Rough figures, taken from calculations and perturbed at random.

Here the binding energy of the complex (H<sub>i</sub>′ + H<sub>i</sub><sup>•</sup> → (H<sub>i</sub>–H<sub>i</sub>)<sup>×</sup>, positive = bound) for the H-H pair (H<sub>i</sub>–H<sub>i</sub>) in h-BN is given by approximate PBE0 as about 3.17 eV.
Note on the N-Si pair (NP–SiIn) in zinc-blende InP (F-43m, cubic): binding energy of the complex (Fermi energy at the valence band edge, positive = bound) with approximate HSE06 hybrid DFT is 0.28 eV.
Result for the Si-vacancy pair (SiB–VB) in cubic BAs, approximate HSE06 hybrid DFT level, binding energy of the complex (Si<sub>B</sub><sup>•</sup> + V<sub>B</sub><sup>×</sup> → (Si<sub>B</sub>–V<sub>B</sub>)<sup>•</sup>, positive = bound): about 0.37 eV.
Evaluating the binding energy of the complex (H<sub>i</sub>′ + O<sub>i</sub>′′ → (H<sub>i</sub>–O<sub>i</sub>)′′′, positive = bound) for the H-O pair (H<sub>i</sub>–O<sub>i</sub>) in hexagonal La<sub>2</sub>O<sub>3</sub> (P-3m1, trigonal) (remark: the host may rearrange around H_i–O_i(-3); H_i–O_i(-3) may not be converged) with approximate PBE0 gives about 0.4 eV.
With the approximate r2SCAN meta-GGA functional, the binding energy of the complex (S<sub>O</sub><sup>×</sup> + V<sub>O</sub><sup>••</sup> → (S<sub>O</sub>–V<sub>O</sub>)<sup>••</sup>, positive = bound) for the S-vacancy pair (SO–VO) in monoclinic Ga<sub>2</sub>O<sub>3</sub> works out to 0.55 eV.
Our approximate HSE06 hybrid DFT estimate of the binding energy of the complex (Fermi energy at the conduction band edge, positive = bound) for the Cu-N pair (CuGa–NAs) in zinc-blende GaAs (F-43m, cubic) is 0.13 eV.
The approximate PBE0 number for the binding energy of the complex (Sr<sub>Hf</sub>′′ + V<sub>O</sub><sup>•</sup> → (Sr<sub>Hf</sub>–V<sub>O</sub>)′, positive = bound) of the Sr-vacancy pair (SrHf–VO) in m-HfO<sub>2</sub> is about 1.11 eV.
For the S-F pair (S<sub>O</sub>–F<sub>i</sub>) in baddeleyite-type HfO<sub>2</sub> (remark: S_O–F_i can rearrange into a lower defect; F_i can rearrange into a lower defect), we find the approximate r2SCAN meta-GGA binding energy of the complex (S<sub>O</sub><sup>••</sup> + F<sub>i</sub>′ → (S<sub>O</sub>–F<sub>i</sub>)<sup>•</sup>, positive = bound) to be 1.97 eV.
Approximate PBE0 puts the binding energy of the complex (Ca<sub>Al</sub><sup>×</sup> + Mg<sub>Al</sub>′ → (Ca<sub>Al</sub>–Mg<sub>Al</sub>)′, positive = bound) for the Ca-Mg pair (CaAl–MgAl) in α-Al<sub>2</sub>O<sub>3</sub> at about 0.64 eV.
The approximate PBE0 prediction for the binding energy of the complex (S<sub>O</sub><sup>••</sup> + W<sub>Hf</sub><sup>••</sup> → (S<sub>O</sub>–W<sub>Hf</sub>)<sup>••••</sup>, positive = bound) of the S-W pair (SO–WHf) in baddeleyite-type HfO<sub>2</sub> (remark: a level of S_O–W_Hf may be missing) is -0.46 eV.
We consider Hf on Al's site next to La on Al's site in alpha-Al2O3 (R-3c), for which the approximate HSE06 hybrid DFT binding energy of the complex (Hf<sub>Al</sub><sup>•</sup> + La<sub>Al</sub><sup>•</sup> → (Hf<sub>Al</sub>–La<sub>Al</sub>)<sup>••</sup>, positive = bound) is about 0.5 eV.
Turning to the B-vacancy pair (BSi–VSi) in zinc-blende SiC (remark: B_Si–v_Si can rearrange into a lower defect; v_Si can rearrange into a lower defect), the approximate r2SCAN meta-GGA binding energy of the complex (B<sub>Si</sub>′ + V<sub>Si</sub><sup>×</sup> → (B<sub>Si</sub>–V<sub>Si</sub>)′, positive = bound) amounts to 0.5 eV.
Approximate HSE06 hybrid DFT binding energy of the complex (Fermi energy at the valence band edge, positive = bound) for the Au-Mn pair (Au<sub>Si</sub>–Mn<sub>i</sub>) in diamond cubic Si: about 0.8 eV.
Based on approximate PBE0, the binding energy of the complex (Ge<sub>Al</sub>′′′ + Mg<sub>Al</sub>′ → (Ge<sub>Al</sub>–Mg<sub>Al</sub>)′′′′, positive = bound) for Ge on Al's site next to Mg on Al's site in alpha-Al2O3 (R-3c) (remark: some electrons of Ge_Al–Mg_Al(-4) may be the host's own; some electrons of Ge_Al(-3) may be the host's own) is estimated at -0.91 eV.
Estimated binding energy of the complex (Si<sub>Ga</sub><sup>•</sup> + Te<sub>As</sub><sup>•</sup> + 2 e⁻ → (Si<sub>Ga</sub>–Te<sub>As</sub>)<sup>×</sup>, positive = bound) for the Si-Te pair (SiGa–TeAs) in zinc-blende GaAs (F-43m, cubic) (approximate HSE06 hybrid DFT): about 0.30 eV.
The short answer is that the approximate HSE06 hybrid DFT binding energy of the complex (Na<sub>Zn</sub>′ + H<sub>i</sub>′ → (Na<sub>Zn</sub>–H<sub>i</sub>)′′, positive = bound) for Na on Zn's site next to interstitial H in zinc-blende ZnS (F-43m) is -0.1 eV.
The entry for the Ga-vacancy pair (GaAs–VAs) in zinc-blende GaAs (F-43m, cubic) (remark: Ga_As–v_As(-3) can rearrange into a lower defect; Ga_As–v_As can rearrange into a lower defect; v_As can rearrange into a lower defect) records the approximate r2SCAN meta-GGA binding energy of the complex (Ga<sub>As</sub>′′ + V<sub>As</sub>′ → (Ga<sub>As</sub>–V<sub>As</sub>)′′′, positive = bound) as about 0.3 eV.
The approximate HSE06 hybrid DFT result for the binding energy of the complex (C<sub>S</sub><sup>×</sup> + C<sub>S</sub><sup>×</sup> → (C<sub>S</sub>–C<sub>S</sub>)<sup>×</sup>, positive = bound) of the C-C pair (CS–CS) in 2H-MoS<sub>2</sub> (P6<sub>3</sub>/mmc, hexagonal) is about 0.9 eV.
